Neural-network predictions for real and hypothetical materials.

With ML-r2SCAN meta-GGA, we obtain for CaHo2TiS6 [P21/c] (at 300 K) a lattice contribution to thermal conductivity in the isotopically pure limit of 1.60 W/m-K.
Calculations on Ca9Sn2Hg3Cl6O13 [Cc] (temp. 300 K) with ML-r2SCAN meta-GGA yield a lattice contribution to thermal conductivity in the isotopically pure limit of 1.15 W/m-K.
With ML-r²SCAN+rVV10, we obtain for Y2ZrMnS7 (yttrium zirconium manganese sulfide) [R3] (temp. 300 K) a lattice contribution to thermal conductivity in the isotopically pure limit of 2.14 W/m-K.
With ML-r²SCAN+rVV10, we obtain for NaPbAt3 [Imm2] (temp. 300 K) a lattice contribution to thermal conductivity in the isotopically pure limit of 0.43 W/m-K.
With ML-r2SCAN meta-GGA, we obtain for Mg3SbP [R3m] an isotropic average of the lattice thermal conductivity tensor at 300 K without isotopic disorder (phonon Boltzmann equation, r2SCAN meta-GGA) of 2.00 W/m-K.
With ML-r2SCAN meta-GGA, we obtain for Li3KRe2N6 (lithium potassium rhenium nitride) [P4_2/mmc] (temperature: 300) an isotropic average of the lattice thermal conductivity tensor at 300 K without isotopic disorder (phonon Boltzmann equation, r2SCAN meta-GGA) of 4.0 W/m-K.
With ML-r²SCAN+rVV10, we obtain for Ba2Cd2As3 [C2/m] (at 300 K) a lattice contribution to thermal conductivity in the isotopically pure limit of 1.73 W/m-K.
With ML-r2SCAN meta-GGA, we obtain for AuRhO2 (gold rhodium oxide) [P2_1] (temp. 300 K) a lattice contribution to thermal conductivity in the isotopically pure limit of 27.6 W/m-K.
With ML-r2SCAN meta-GGA, we obtain for Ag4TiS4 (silver titanium sulfide) [I-42m] an isotropic average of the lattice thermal conductivity tensor at 300 K without isotopic disorder (phonon Boltzmann equation, r2SCAN meta-GGA) of 0.46 W/m-K.
Calculations on NpNbN2O2 [P2_1/c] with ML-r2SCAN meta-GGA yield an isotropic average of the lattice thermal conductivity tensor at 300 K without isotopic disorder (phonon Boltzmann equation, r2SCAN meta-GGA) of 7.8 W/m-K.
Calculations on C12H32S2Si4 [P-1] with ML-r2SCAN meta-GGA yield an isotropic average of the lattice thermal conductivity tensor at 300 K without isotopic disorder (phonon Boltzmann equation, r2SCAN meta-GGA) of 1.36 W/m-K.
Calculations on MgRh2IrO6 (magnesium rhodium iridium oxide) [R3] (temp. 300 K) with ML-r2SCAN meta-GGA yield a lattice contribution to thermal conductivity in the isotopically pure limit of 23.9 W/m-K.